Estimates, from a fitted model

Columns: ML-estimated thermal conductivity [W/(m K)]; ML-estimated mean atomic volume [Å³]; ML-estimated formation enthalpy [eV/atom]
TlO = 2.0, 17.6, -0.78
AgRbI₂ = 0.33, 39, -1.01
Cu₃GeSe₄ = 5.1, 21, -0.28
Sc₂SO₆ = 6.8, 11.7, -2.91
SrSnS₃ = 1.0, 23, -1.32
SrAs₂ = 1.2, 26, -0.82
AgCu₄As₃S₁₂ = 1.0, 20, -0.19
Rb3Tb2HoI9Cl3 = 0.46, 41, -1.85